Surrogate-model predictions

Formula; Symmetry; Case; Theory; Remark; Result
Y2O3 (yttrium oxide); Ia-3, cubic; interstitial vanadium diffusion, bixbyite, singly positive; ML-r²SCAN; -; migration barrier 1.64 eV
Si2N2O; Cmc21; Cl on O's site next to interstitial C; ML-predicted HSE06; shallow levels aren't counted; E(+3/+2) - E_VBM 0.39 eV
zinc-blende GaAs; F-43m; C on As's site next to interstitial vanadium (V, which isn't a vacancy); ML-HSE06; shallow levels aren't counted; E(+1/0) - E_VBM 0.76 eV
hexagonal gallium nitride; -; (Ba(Ga) + C(N)) complex; surrogate HSE06; shallow levels aren't counted; E(0/−1) - E_VBM 1.36 eV
zinc-blende indium phosphide; -; (F(i) + Na(i)) complex; ML-predicted HSE06; -; binding energy E_b (positive if bound) for (F(i)-Na(i))^{0} from F(i)^{-1} + Na(i)^{+1} 0.55 eV
4H-silicon carbide; P6_3mc, hexagonal; (B(Si) + N(i)) complex; ML-predicted HSE06; -; binding energy E_b (positive if bound) for (B(Si)-N(i))^{+1} from B(Si)^{0} + N(i)^{+1} 2.83 eV
LiTaO3 (lithium tantalate); R3c, rhombohedral; vacancy-mediated arsenic diffusion on the oxygen sublattice, rhombohedral, singly positive; ML-estimated HSE06; -; migration barrier 2.43 eV
CuAu-type In0.5Ga0.5As; -; (Na(In) + Nb(In)) complex, alloy with ordered site occupancy; estimated HSE06; -; binding energy E_b (positive if bound) for E_F = E_v + E_g/2 1.12 eV
bixbyite indium oxide; Ia-3, cubic; (F(O) + C(i)) complex; ML-HSE06; -; binding energy E_b (positive if bound) for (F(O)-C(i))^{+1} from F(O)^{+1} + C(i)^{0} 0.38 eV
corundum (alumina); -; (H(i) + N(i)) complex; ML-predicted HSE06; shallow levels aren't counted; E_CBM - E(0/−2) 1.62 eV
ZrSiO4 (zirconium silicate); I4_1/amd, tetragonal; interstitial vanadium diffusion, zircon-type, singly positive; ML-r²SCAN; -; migration barrier 0.73 eV
Ge; Fd-3m; Mo migration by the vacancy mechanism, diamond-cubic, on Ge's site, paired with a vacancy of Ge, charge +3; ML-predicted HSE06; -; migration barrier 1.75 eV
cubic cadmium telluride; -; (Ga(Cd) + Ti(Cd)) complex; surrogate HSE06; -; binding energy E_b (positive if bound) for (Ga(Cd)-Ti(Cd))^{+2} from Ga(Cd)^{+1} + Ti(Cd)^{+1} -0.19 eV
ZrO2 (zirconia); P4_2/nmc, tetragonal; interstitial arsenic diffusion, tetragonal, net charge +5; ML-HSE06; -; migration barrier 2.59 eV
tetragonal SrTiO3; I4/mcm; Ge on Ti's site next to interstitial Sr; surrogate HSE06; -; binding energy E_b (positive if bound) for Fermi level at the host's own trapped hole's level 0.08 eV
HfSiO4; I41/amd; interstitial Cu next to interstitial H; ML-HSE06; shallow levels aren't counted; E(0/−2) - E_VBM 6.21 eV